formula; symmetry; case; method; remark; result
amorphous As10Si11Te79; -; -; ML-r2SCAN with HSE06's shift; "a learned potential made the glass; this method failed a lab check"; estimated Tauc gap 0.71 eV
Na₄BaS₃; P4/mmm, #123; -; ML-r2SCAN+rVV10; without LO-TO splitting; highest zone-center phonon 272 cm-1
TiCuCrSe₃; Cmcm, #63; -; ML-r2SCAN; -; estimated band gap 0.00 eV
InP₀.₈₁₂₅As₀.₁₈₇₅/In₀.₁₂₅Al₀.₃₁₂₅Ga₀.₅₆₂₅As₀.₈₇₅Sb₀.₁₂₅ heterojunction, (001) orientation, at the in-plane lattice constant of InP; -; -; ML-HSE06+SOC; this method failed a lab check; electron barrier from the first layer into the second 0.24 eV
F-43m BAs(110) on I4mm BaSrTi2O6(110) [perovskite (100)], fit 2; -; -; ML-r2SCAN+rVV10; this method failed a lab check; work of separation 0.81 J/m²
CoHfB₄; P-6m2, #187; -; ML-r2SCAN; -; bulk modulus 253 GPa
ScRe2 on InP(110); -; -; ML-r2SCAN; -; interface energy 0.02 J/m²
VSe₂/ML SnS contact; -; -; ML-r2SCAN+rVV10; -; unrelaxed work of separation 0.37 J/m²
Dy₂SiO₅; Cmcm, #63; -; ML-HSE06; 4f levels left out; estimated band gap 5.92 eV
ZrBr bilayer; -; -; ML-r2SCAN+rVV10; this method failed a lab check; work of separation 0.277 J/m²
SrTi₀.₇₅Sn₀.₂₅O₃/NaSb₀.₂₅Nb₀.₇₅O₃ heterojunction, (001) orientation, at the in-plane lattice constant of LaScO₃; -; -; an ML model of a dielectric-dependent hybrid+SOC; this method failed a lab check; hole barrier from the first layer into the second 0.11 eV
Fm-3m TiN(100) on P-1 CaGe2O5(10-1), fit 3; -; -; ML-r2SCAN+rVV10 with HSE06 band edges; this method failed a lab check; electron barrier 0.88 eV
59.2TiO₂–26.1Al₂O₃–14.8Na₂O glass (mol%); -; -; ML-r2SCAN+rVV10; a learned potential made the glass; Young's modulus 100 GPa
Ga3Si5SbPb2O19; P4/nmm; -; ML-HSE06; -; electronic permittivity 3.18
Bi₂TeS₂; Immm, #71; interstitial bismuth diffusion, ion charge: 3, path: the easiest; ML-r2SCAN+rVV10 on a learned potential's paths; -; migration barrier 0.65 eV
62.6Y₂O₃–21.1SiO₂–16.3WO₃ glass (mol%); -; -; ML-r2SCAN+rVV10; a learned potential made the glass; density 5.22 g/cm³
C(111) (diamond structure)–W(110) interface; -; -; ML-r2SCAN+rVV10 with HSE06 band edges; -; electron barrier 4.05 eV
Cmcm SrSn(010) on top of Pnma TaVO₅(010); -; -; ML-r2SCAN+rVV10 with HSE06 band edges; this method failed a lab check; electron barrier -0.03 eV
MnF4; Cmce; -; ML-HSE06; -; electronic permittivity 2.86
Zr2Mn3Ru4; P4/nmm; -; ML-r2SCAN; -; shear modulus 85 GPa
Bi₂Te₂PdO₃; P2₁/c, #14; -; ML-G0W0 with spin-orbit coupling; -; estimated band gap 0.45 eV
MgP₂TeO₈; Fmmm, #69; -; ML-HSE06; -; estimated band gap 4.56 eV
Tl₂Zr₃LiN; Fd-3m, #227; -; ML-r2SCAN; -; formation energy -0.66 eV/atom
Nb₂Ti₃B₆; Cmmm, #65; -; ML-r2SCAN; -; formation energy -0.94 eV/atom
Ag2SiS3; Cc; -; ML-r2SCAN; without LO-TO splitting; highest zone-center phonon 563 cm-1
Pd₂Si(0001) (Fe2P structure)–Pt(001) interface; -; -; ML-r2SCAN+rVV10; this method failed a lab check; work of separation 3.79 J/m²
GeAsSe; Pnna, #52; -; ML-r2SCAN+D4; -; formation energy -0.21 eV/atom
SnZnCs₂Se₄; C2/c, #15; -; ML-HSE06; -; electronic permittivity 4.66
a-Ho₀.₉Hf₀.₁O₁.₁₃N₀.₂₈ on GaN; -; -; ML-r2SCAN with hybrid band edges; "a learned potential made the glass; this method failed a lab check; 4f levels left out"; electron barrier 1.14 eV
R-3c GaF3(10-14) on Fm-3m Mg2Si(111); -; -; ML-r2SCAN+rVV10; this method failed a lab check; work of separation 1.45 J/m²
amorphous Ta1O1.52N0.65 on Si3Ge; -; -; ML-r2SCAN with hybrid band edges; "a learned potential made the glass; this method failed a lab check"; electron barrier 0.38 eV
Hf₂H₃CuN₄; P2₁/c, #14; -; ML-r2SCAN+rVV10; -; hole mass 1.10 m_e